These calculated values have been blurred a little, so none is exact

approximate HSE06 run on monoclinic HfO2, extra, interstitial N atom (remark: N_i(-3) can rearrange into a lower defect; the host may rearrange around N_i(-3); N_i can rearrange into a lower defect) finished: (-1/-3) level measured from the valence band maximum = 3.73 eV